# Values estimated by a neural network for possibly hypothetical materials (not simulated directly)

ML-r²SCAN run on B1 Be1 Ta1 in I-4m2 finished: room-temperature resistivity = 10.8 μΩ·cm
ML-r²SCAN run on Ag3 Au2 Ba3 Zn3 Zr3 in P4/mmm finished: room-temperature resistivity = 67 μΩ·cm
ML-r²SCAN run on Ca1 Cu1 Y1 Zn1 in F-43m finished: room-temperature resistivity = 21.8 μΩ·cm
ML-r²SCAN run on Ga1 Ni1 Y1 in P4/nmm finished: room-temperature resistivity = 46.3 μΩ·cm
ML-r²SCAN run on GdN in Fm-3m finished: room-temperature resistivity = 50 μΩ·cm
ML-r²SCAN run on Li2MgAl in F-43m finished: room-temperature resistivity = 7.8 μΩ·cm
ML-r²SCAN run on Ca3 O6 Pt1 in R-3 finished: room-temperature resistivity = 115 μΩ·cm
ML-r²SCAN run on Ni2 Zr1 in I4/mmm finished: room-temperature resistivity = 20.7 μΩ·cm